Surrogate-model predictions

P4/mmm NbIr(110) on P6/mmm ThNi2(10-10) | ML-r²SCAN+rVV10 | work of separation: 4.7 J/m²
cubic SrZrO<sub>3</sub>(100)/hexagonal SrCuAs(10-10) junction | ML-r²SCAN+rVV10 | work of separation: 1 J/m²
cubic ScSb(100)/body-centered tetragonal In(001) junction | ML-r²SCAN+rVV10 | work of separation: 0.85 J/m²
R-3m Sr3V2O8(01-12) on Fm-3m KF(100) | ML-r²SCAN+rVV10 | work of separation: 0.49 J/m²
CrB-type TaB(001)/cubic TiN(100) junction | ML-r²SCAN+rVV10 | work of separation: 3.16 J/m²
hexagonal Hf<sub>3</sub>Al<sub>3</sub>C<sub>5</sub>(0001)/cubic V<sub>3</sub>Ge(111) junction | ML-r²SCAN+rVV10 | work of separation: 3.86 J/m²
fluorite ThO<sub>2</sub>(111)/cubic GaAs(111)B junction | ML-r²SCAN+rVV10 | work of separation: 0.97 J/m²
Al(001) on SrF2(110) (fluorite structure) | ML-r²SCAN+rVV10 (remark: this method failed a lab check: a work of adhesion's change between two substrates) | work of separation: 0.42 J/m²
tetragonal BaWO<sub>4</sub>(001)/trigonal SrMg<sub>2</sub>Sb<sub>2</sub>(0001) junction | ML-r²SCAN+rVV10 | work of separation: 0.67 J/m²
I41/amd Sn(110) on Pmc21 AlGaN2(110) [wurtzite (10-10)] | ML-r²SCAN+rVV10 (remark: this method failed a lab check: work of separation) | work of separation: 1.33 J/m²
rock-salt HoAs(100)/rutile RuO<sub>2</sub>(110) junction | ML-r²SCAN+rVV10 | work of separation: 2.38 J/m²
trigonal Sc<sub>2</sub>C(10-10)/TiO<sub>2</sub>(110) [P4<sub>2</sub>/mnm] junction | ML-r²SCAN+rVV10 (remark: this method failed a lab check: work of separation) | work of separation: 2.54 J/m²
tetragonal FePt(001)/half-Heusler ZrCoBi(100) junction | ML-r²SCAN+rVV10 (remark: this method failed a lab check: work of separation) | work of separation: 3.2 J/m²
Fm-3m MgO(100) on Fm-3m BaF2(111) | ML-r²SCAN+rVV10 | work of separation: 0.44 J/m²
film of Sc(0001) on MoB(112) | ML-r²SCAN+rVV10 (remark: this method has passed no lab check, and failed one on pairs that react) | work of separation: 4 J/m²
Na(110) on HfSiO4(101) (zircon structure) | ML-r²SCAN+rVV10 (remark: this method failed a lab check: a work of adhesion's change between two substrates) | work of separation: 1.05 J/m²